Estimates, from a fitted model

# ML-estimated formation enthalpy [eV/atom]; ML-estimated thermal conductivity λ [W/(m K)]; ML-estimated highest phonon frequency [cm⁻¹]
LiY0.9Al0.1F4 -4.0, 4.49, 510
Rb4CdI6 -1.5, 0.435, 130
Ti2ReO6 -2.7, 5.2, 780
NaHoCl4 -2.4, 1.19, 270
samarium oxyfluoride -4.2, 4.87, 470
Si8AuP7 -0.24, 5.7, 550
ScIrAs -1.1, 6.3, 290
Cs2Se2O7 -1.3, 1.12, 940